# Properties predicted by machine learning for possibly hypothetical materials (not simulated directly)

Na5WSbSe8 (#43) / ML-r2SCAN+rVV10 / bulk modulus: 19.0 GPa
calcium zirconium oxide (Ca3Zr2O7) (#139), (110) surface plane / ML-DFT-r2SCAN / ionization potential: 5.91 eV
cadmium sulfide (0001) contacted by VPt / ML-DFT-r2SCAN / interface energy: 0.72 J/m²
Cu2SiTe3(111) slab (#36), from the bulk band edges / ML-DFT-r2SCAN / ionization potential: 4.62 eV
rubidium cerium plutonium selenide (Rb2CePuSe4) (#10) / ML-DFT-HSE06 / estimated band gap: 2.20 eV
magnesium iodide (0001)/IrGe (101) / ML-r2SCAN+rVV10 (remark: this method failed a lab check) / work of separation: 0.33 J/m²
titanium diselenide/monolayer tin monoxide / ML-r2SCAN+rVV10 / unrelaxed work of separation: 0.24 J/m²
glassy Si0.87Al0.13O1.07N0.58 / ML-DFT-r2SCAN (remark: a learned potential made the glass) / formation energy: -2.18 eV/atom
CuGeSi3As3 (#8) / ML-DFT-HSE06 / estimated band gap: 0.31 eV
Zr2N2O (#164) / ML-DFT-r2SCAN / shear modulus: 90 GPa
interface of KTa0.5Sb0.5O3 with potassium metaantimonate on a (001) LaGaO3 substrate / an ML model of a dielectric-dependent hybrid with spin–orbit coupling (remark: this method failed a lab check) / hole barrier from the first layer into the second: -0.23 eV
dimolybdenum nitride (001)/hexagonal cadmium selenide (11-20) interface / ML-r2SCAN+rVV10 with HSE06 band edges (remark: this method failed a lab check) / electron barrier: -0.17 eV